The following values are all machine-learning estimates of the named functional's results, rather than calculations or measurements. Some random noise has been added.

For reference, the ML-predicted hybrid DFT (HSE06) Eb (> 0 is attractive) for neutral pair from neutral constituents for a Cl(i)-Bi(Ge) pair in α-germanium is about 0.2 eV.
Based on ML-predicted hybrid DFT (HSE06), the interstitial-to-cluster binding energy for the O interstitial held at a monovacancy with one Bi substituted in its first shell in diamond cubic silicon (remark: all defects neutral) is estimated at 1.9 eV.
Using ML-predicted hybrid DFT (HSE06), we find that the association energy (positive means attraction) for neutral pair from neutral constituents for a pair made of nitrogen on a lattice site and interstitial tungsten in diamond-cubic Ge (Fd$\bar{3}$m, cubic) is 3.04 eV.
Within the ML-predicted hybrid DFT (HSE06) approximation, the binding energy E$_{b}$ for neutral defects (> 0 is attractive) for Sb on Ge's site next to Sr on Ge's site in diamond-cubic Ge (Fd-3m) takes the value 1.42 eV.
For substitutional Sb on the Si site adjacent to interstitial Zn in zinc-blende Si0.5Ge0.5 (F-43m, #216, long-range-ordered alloy), ML-predicted hybrid DFT (HSE06) gives the pairing energy for neutral pair from neutral constituents (positive if bound) as 0.47 eV.
Our ML-predicted hybrid DFT (HSE06) estimate of the capture energy (drop in energy on adding one neutral interstitial to the neutral cluster) for a single TeV defect in diamond-cubic Ge (Fd-3m) with an interstitial Nb atom attached is about 3.05 eV.
The entry for the SbBeV cluster in germanium (remark: all defects neutral) records the ML-predicted hybrid DFT (HSE06) cumulative binding energy as about 1.95 eV.
With exchange and correlation described by ML-predicted hybrid DFT (HSE06), the capture energy (drop in energy on adding one neutral interstitial to the neutral cluster) for the complex formed when one Cu atom in an interstitial position joins a vacancy decorated with one P on adjacent substitutional sites in diamond-cubic germanium is 3.5 eV.
According to ML-predicted hybrid DFT (HSE06), the total binding energy for the Be3SbV complex in diamond-cubic Ge (remark: all defects neutral) equals 3.52 eV.
What does ML-predicted hybrid DFT (HSE06) give for the binding energy of the complex (> 0 is attractive) for neutral pair from neutral constituents of the vacancy-ruthenium pair (V_Si–Ru_i) in diamond cubic silicon? 3.74 eV.
For a dopant-vacancy complex of composition P2In2V in diamond-cubic germanium (remark: all defects neutral), we find the ML-predicted hybrid DFT (HSE06) total vacancy-dopant binding energy to be 4.98 eV.
ML-predicted hybrid DFT (HSE06) predicts the binding energy (energy released on pairing) for neutral defects for a defect pair of interstitial F and a Mg-on-Ge substitution in zinc-blende Si0.5Ge0.5 (alloy in an ordered configuration) to be about 2.54 eV.
In this work, the stepwise interstitial binding energy for a single Pd interstitial attached to a vacancy whose nearest neighbours include one Zn in diamond-cubic germanium (remark: all defects neutral) at the ML-predicted hybrid DFT (HSE06) level is about 3.12 eV.
The ML-predicted hybrid DFT (HSE06) value of the binding energy (positive if they attract) (between neutral defects) for a defect pair of substitutional yttrium and iron in an interstitial position in diamond-cubic Ge (Fd-3m) is 2.1 eV.
Result for substitutional Cd on the Ge site next to Hf in an interstitial position in zinc blende SiGe (F4̄3m, #216, an ordered alloy), ML-predicted hybrid DFT (HSE06) level, pair binding energy for neutral defects (isolated defects minus complex): about 1.63 eV.
Note on the dopant-decorated vacancy P4V in diamond-cubic Ge (Fd-3m) with W at an interstitial site attached: trap binding energy (last interstitial only, all species neutral, positive if trapped) with ML-predicted hybrid DFT (HSE06) is 3.3 eV.
